{"formula": "monoclinic RbSr3CaCu2NiO8", "sg": "Cm, #8", "xc": "ML-r2SCAN0", "static permittivity": 11.7}